Throughout this document, values are a machine-learned model's estimates of what the named functional would produce, not calculations or measurements. Some random noise has been added.

In the ML-r2SCAN description of one Cl atom in an interstitial position at the Si(110) face beneath a layer of ScAl3 (Cu3Au type) (remark: an idealized interface), the dopant segregation energy (best interface site relative to the semiconductor interior, negative if the interface is preferred) is -4.2 eV.
Evaluating the bulk-to-interface transfer energy (dopant energy at the best interface site minus that in the semiconductor) for Fe at an interstitial site at the interface that Ge(110) forms with Yb (remark: an idealized interface) with ML-r2SCAN gives -2.7 eV.
As for the Hf/Ge(110) heterointerface hosting a single Sc interstitial (remark: an idealized interface), the interfacial segregation energy with ML-r2SCAN comes out at about -2.77 eV.
Question: For a single Na interstitial at the boundary between Ge(110) and a film of ZrNi2Ga (remark: an idealized interface), what is the best-site segregation energy (interface minus semiconductor interior) in ML-r2SCAN? Answer: -1.4 eV.
ML-r2SCAN predicts the segregation energy (dopant energy at the best interface site minus that inside the semiconductor) for a substitutional In atom at the interface that Ge(110) forms with CaGe (remark: an idealized interface) to be -0.05 eV.
Density functional theory with ML-r2SCAN puts the dopant segregation energy (positive if the dopant prefers the semiconductor interior to every interface site) for an extra Li atom between lattice sites in the interfacial region of Ru/SiGe(001) (remark: an idealized interface) at -0.56 eV.
For reference, the ML-r2SCAN bulk-to-interface transfer energy (dopant energy at the best interface site minus that in the semiconductor) for HfSi2 (C49) on Ge(110) with Mg substituting for Ge at the interface (remark: an idealized interface) is -2.5 eV.
Turning to an interstitial Al atom at the interface between RhSb and Si(001) (remark: an idealized interface), the ML-r2SCAN dopant segregation energy (best interface site relative to the semiconductor interior, negative if the interface is preferred) amounts to -2.91 eV.
What does ML-r2SCAN give for the bulk-to-interface transfer energy (dopant energy at the best interface site minus that in the semiconductor) of Cl at an interstitial site at the interface of Ta (bcc) on SiGe(110) (remark: an idealized interface)? -1.9 eV.
In the ML-r2SCAN description of the P-on-Si substitution sitting between the ScPt3 film and the Si(001) surface (remark: an idealized interface), the bulk-to-interface segregation energy is about -1.0 eV.
